At the ML-r2SCAN level, Ca2NbN3 in Cc shows an enthalpy of formation of -1.33 eV/atom.

According to ML-r2SCAN, Y6GeSe3S2 in P1 has an enthalpy of formation of -2.01 eV/atom.

At the ML-r2SCAN level, BaCa2P2 in P-3m1 shows an enthalpy of formation of -1.37 eV/atom.

At the ML-r2SCAN level, CsY3Ru2Sn in I4/mmm shows an enthalpy of formation of -0.39 eV/atom.